A fitted model's guesses for materials that may not exist:

Within ML-r2SCAN+rVV10, C15H16N2O5 (P21/c) is found to have a predicted band gap of 2.46 eV.
Within ML-DFT-r2SCAN, YSc2NbP4 (Cmcm) is found to have a predicted band gap of 0.00 eV.
Within ML-r2SCAN+rVV10, NiCuCd2Zn2 (C2/m) is found to have a predicted band gap of 0.00 eV.
Ga2CaCs2Se5 (C2) was studied in ML-r2SCAN+rVV10, where its predicted band gap equals 2.60 eV.